ML-r2SCAN+U and HSE06 predicts that ZnSnCuCl6 (space group P21/c) has an electronic contribution to the polarizability of 26.0 Å³ per formula unit.
ML-DFT-r2SCAN predicts that BiGaF6 (space group R-3) has an electronic contribution to the polarizability of 9.5 Å³ per formula unit.
ML-DFT-r2SCAN predicts that Rb4SrB6Os2O17 (space group No. 139) has an electronic contribution to the polarizability of 40.0 Å³ per formula unit.
ML-DFT-r2SCAN predicts that Ge3Lu2O6 (space group No. 139) has an electronic contribution to the polarizability of 22.6 Å³ per formula unit.
ML-DFT-HSE06 gives BiMg2TaO6 (space group No. 146) an electronic contribution to the polarizability of 15.2 Å³ per formula unit.
ML-r2SCAN+U and HSE06 gives Al4V2O9 (space group No. 165) an electronic contribution to the polarizability of 15.7 Å³ per formula unit.
ML-DFT-HSE06 predicts that HSrInF6 (space group P21/c) has an electronic contribution to the polarizability of 8.1 Å³ per formula unit.
ML-DFT-HSE06 gives CaZnMnO4 (space group Imma) an electronic contribution to the polarizability of 10.4 Å³ per formula unit.
ML-DFT-HSE06 gives Y2CuGe4O12 (space group No. 2) an electronic contribution to the polarizability of 25.7 Å³ per formula unit.
ML-DFT-HSE06 predicts that B6N (space group No. 166) has an electronic contribution to the polarizability of 7.1 Å³ per formula unit.
ML-DFT-r2SCAN predicts that Na2Li8O5 (space group No. 139) has an electronic contribution to the polarizability of 13.0 Å³ per formula unit.
ML-DFT-HSE06 gives Y2HfTe5 (space group Pnma) an electronic contribution to the polarizability of 42.5 Å³ per formula unit.